Estimates, from a fitted model

For each compound: ML-estimated band gap E_g [eV]; ML-estimated thermal conductivity [W m⁻¹ K⁻¹]; ML-estimated enthalpy of formation from the elements [eV/atom]; ML-estimated static dielectric constant
FeH₄NCl₃ | 3.5 1.69 -0.81 5.6
Y₃O₀.₉₆Te₀.₀₄NSe₂ | 2.4 2.70 -2.56 15.9
strontium niobium cobalt oxide (Sr₂NbCoO₆) | 1.8 3.13 -2.81 23.6
NaMo4O2N7H6 | 2.4 4.61 -0.57 10.8
strontium cadmium beryllium oxide (Sr₃CdBeO₅) | 3.8 1.78 -2.71 13.3
sodium aluminum boride (NaAlB₁₄) | 1.4 20.4 -0.17 13.8
Tl₃AsS₂.₂Se₀.₈ | 1.6 0.347 -0.34 26.5
Na₃Sc₆ClO₁₀ [P2₁2₁2₁, orthorhombic] | 5.4 3.40 -3.37 13.7
As₃H₁₇N₂O₁₈ | 5.2 1.26 -0.99 5.3
AlTeBr7 [Pc] | 2.7 0.53 -0.81 6.1
Ba3Ho2P4O16 | 7.0 1.69 -3.32 10.0
Cs2Hg2PdF8 | 2.9 0.76 -2.06 8.0
strontium zinc lead oxide (SrZnPb₂O₆) [R-3, rhombohedral] | 2.1 2.32 -1.61 15.8
Ba₀.₅₆Sr₁.₄₄CrReO₆ | 0.15 2.93 -2.60 19.5
EuTeCuF | 2.0 1.56 -2.08 12.6
Al₀.₂Fe₀.₈O₂H | 2.3 5.8 -1.67 15.6
AgAs4Rb3S8 | 2.1 0.63 -0.62 11.5
KSbTe2 | 0.50 0.80 -0.56 37.8
Cs0.7Rb0.3LuS2 [R-3m] | 3.8 1.93 -2.09 10.7
NdAsSe | 0.9 1.96 -1.63 21.1
Gd0.5Y1.5O3 | 5.5 5.9 -3.90 12.9
cesium cadmium selenide (Cs₂Cd₃Se₄) | 2.7 0.65 -1.00 10.3
Al0.672Co0.288Ta3S6 | 0.16 2.52 -1.20 14.2
sodium praseodymium sulfide (NaPrS₂) | 3.3 2.54 -2.05 13.8
thulium magnesium copper sulfide (TmMgCuS₃) | 2.6 1.46 -1.62 14.5
Sr₂Ni₀.₁₉Zn₀.₈₁TeO₆ [C2/m, monoclinic] | 4.1 2.13 -2.32 14.5
Dy(CsS)3 | 3.3 0.67 -1.74 9.0
silver zinc selenide (Ag₂ZnSe₂) | 1.1 0.439 -0.37 15.7
PPd0.56Co0.44S [Pbcn] | 0.9 6.1 -0.53 16.8
rubidium cesium oxide (RbCsO) | 2.0 1.03 -1.21 10.4
calcium zinc antimonide (CaZn₅Sb₄) | 0.14 1.82 -0.32 25.0
K₄Cl₁.₄Br₀.₆O | 3.2 1.20 -1.80 7.7